ML estimates for materials that may not exist (not calculations)

Pb0.5Ba0.5ZrO3/BiLuO3 (substrate: PrScO3(001)) was studied in an ML model of a dielectric-dependent hybrid + spin-orbit coupling (remark: this method failed a lab check), where its band offset VBM(Ba0.5Pb0.5ZrO3) − VBM(BiLuO3) equals -0.47 eV. Within ML-r2SCAN+rVV10, orthorhombic Pb2LuTaO6 (space group Pnma) is found to have a shear modulus G of 64 GPa.